Estimated by a model fitted to DFT

| Compound | Symmetry | System | Theory | Result |
|---|---|---|---|---|
| low quartz (SiO<sub>2</sub>) | - | arsenic–lithium defect pair (As<sub>Si</sub>–Li<sub>Si</sub>) | surrogate HSE06 | pair binding energy (As<sub>Si</sub><sup>+</sup> + Li<sub>Si</sub><sup>+</sup> ⇌ (As<sub>Si</sub>-Li<sub>Si</sub>)<sup>2+</sup>, isolated defects minus complex) 0.09 eV |
| beta-Si<sub>3</sub>N<sub>4</sub> | P6<sub>3</sub>/m | phosphorus–chromium defect pair (P<sub>Si</sub>–Cr<sub>i</sub>) | surrogate HSE06 | pair binding energy (E<sub>F</sub> = E<sub>v</sub> + E<sub>g</sub>/2, isolated defects minus complex) 0.36 eV |